At the ML-r2SCAN level, LaAu2B (P6222) shows an unscreened intraband plasma energy of 2.90 eV.